Surrogate-model predictions

P-3m1 PtSe2(0001) on Pnnm RuSb2(110)
functional: ML-r2SCAN+rVV10
remark: this method failed a lab check: work of separation
ideal work of separation: 0.43 J/m²

rock-salt InTe(111)/cubic Si(110)
functional: ML-r2SCAN+rVV10
remark: this method failed a lab check: work of separation
ideal work of separation: 1.51 J/m²

Fm-3m TbTe(100) on F-43m CdS(100)
functional: ML-r2SCAN+rVV10
remark: this method failed a lab check: work of separation
ideal work of separation: 1.13 J/m²

AgMg(110)/SnO2(101) (rutile type) interface
functional: ML-r2SCAN+rVV10
remark: this method failed a lab check: a work of adhesion's change between two substrates
ideal work of separation: 2.56 J/m²

tetragonal V5Si3(101)/monoclinic ScNbO4(010)
functional: ML-r2SCAN+rVV10
remark: this method failed a lab check: work of separation
ideal work of separation: 1.67 J/m²

β-Mo2N(001)/L12 ThRh3(100)
functional: ML-r2SCAN+rVV10
ideal work of separation: 4.67 J/m²

TiAl(101) on AlN(10−10) (wurtzite structure)
functional: ML-r2SCAN+rVV10
remark: this method failed its lab check
ideal work of separation: 2.96 J/m²

hexagonal Re(10-10)/tetragonal Ta3B2(111)
functional: ML-r2SCAN+rVV10
ideal work of separation: 5.98 J/m²